two-layer VOF3 by ML-r2SCAN+rVV10 (remark: this method failed a lab check) => ideal work of separation 0.230 J/m^2
Ru3Rh/amorphous alumina gate stack by ML-DFT-r2SCAN (remark: a learned potential made the glass; this method failed a lab check) => EWF 4.60 eV
amorphous Au64Ge27Zr9 oxide by ML-DFT-r2SCAN (remark: a learned potential made the glass) => static relative permittivity 12.8
H13 N1 O3 S13 (space group P-1) by ML-DFT-HSE06 => estimated energy gap 3.64 eV
Al1 Mo1 (space group P4/mmm) by ML-DFT-r2SCAN => estimated energy gap 0.00 eV
AlN (space group P63mc), interstitial Co by an ML model of the study of a defect (r2SCAN, against HSE06's band edges) (remark: further charges may be stable) => defect formation energy for a midgap Fermi level, minimized over the allowed atomic chemical potentials 5.41 eV
ordered Hf4.5Zr1.5O5 (space group P-3m1) by ML-DFT-r2SCAN => electrical resistivity at 300 K 50 μΩ cm
KHoSe2 (space group R-3m) by ML-DFT-r2SCAN => ε∞ 5.03
Ni1 Pd3 S1 (space group R-3c) by ML-DFT-r2SCAN => bulk elastic modulus 152 GPa
Ba3Gd2O5Br2 (space group I4/mmm) by ML-DFT-r2SCAN => average electron effective mass 0.64 m0
vanadium ditelluride/1L zirconium diselenide junction by ML-r2SCAN+rVV10 with HSE06 band edges (remark: this method failed a lab check) => electron Schottky barrier 0.24 eV
Lu1 O4 P1 (space group P3121), hydrogen in an interstitial position by ML-DFT-HSE06 (remark: further charges may be stable) => trap level Et − Ev (0/1-) 4.63 eV
Br5 Rh1 Sn1 (space group P21) by ML-DFT-HSE06 => estimated energy gap 2.45 eV
cobalt disilicide/6H-SiC(0001) metal-semiconductor junction by ML-r2SCAN with HSE06 band edges (remark: this method failed a lab check) => electron Schottky barrier 1.02 eV
Mg1 O7 P2 V1 (space group R3c) by ML-r2SCAN+U+rVV10 => bulk elastic modulus 120 GPa
In0.5625Ga0.4375As/In0.8125Al0.1875P heterojunction on a (001) GaAs substrate by ML-HSE06 + SOC (remark: this method failed a lab check) => valence-band edge of In0.5625Ga0.4375As above that of In0.8125Al0.1875P 0.66 eV
Co1 Mo1 Ni6 (space group Amm2) by ML-DFT-r2SCAN => formation enthalpy 0.03 eV per atom
Ir1 Si1 Y1 (space group Pnma), neutral vacancy on the iridium sublattice, Ir-rich conditions by ML-DFT-r2SCAN => E_form 2.89 eV
Sr6FePt3 (space group P21/c) by ML-DFT-r2SCAN => shear modulus of elasticity 14.4 GPa
Ge1 In1 S3 (space group P-31m), (20-21) facet, from the bulk band edges by ML-DFT-r2SCAN => IP 6.29 eV
Al10 Ba5 Cu6 Ga5 Rh4 (space group I-4) by ML-DFT-r2SCAN => ωp 2.70 eV
Be1 Ge7 Ir7 Pt9 (space group R3m) by ML-DFT-r2SCAN => estimated energy gap 0.00 eV
Al5 Pd1 (space group P-62m) by ML-DFT-r2SCAN => bulk elastic modulus 105 GPa
Fe3 O6 Sc1 (space group Ia-3) by ML-DFT-r2SCAN => formation enthalpy -2.22 eV per atom